The numbers that follow are not calculations or measurements: all are machine-learned estimates of what the specified method would give. Some random noise has been added.

Question: For SiGe, ordered as zinc blende (the real alloy is random) containing the Ni_i defect and Mn occupying one Si site as nearest neighbours, what is the complex binding energy (sum of the two neutral formation energies minus that of the neutral pair) in ML-HSE06? Answer: about 1.85 eV.
[ML-HSE06] The total vacancy-dopant binding energy for a vacancy with one C and three Zn on neighbouring lattice sites in germanium (remark: all defects neutral) is about 2.79 eV.
We report the ML-HSE06 pairwise binding energy for Zr at a site normally held by Si immediately neighbouring substitutional Ni in silicon (remark: all defects neutral) as 1.5 eV.
Result for germanium containing an extra Pd atom between lattice sites attached to a vacancy decorated with one Sn on adjacent substitutional sites, ML-HSE06 level, interstitial detachment energy (cost of moving the added interstitial far from the cluster, all species neutral): about 2.9 eV.
